{"formula": "interface between Co3Al and amorphous SiO2", "xc": "ML-r2SCAN", "remark": "a learned potential made the glass", "unrelaxed W_sep [J/m^2]": 0.89}
{"formula": "glassy In0.15Ge0.1Sb0.04Te0.71", "xc": "ML-r2SCAN+rVV10", "remark": "a learned potential made the glass", "mass density ρ_m [g/cm^3]": 5.70}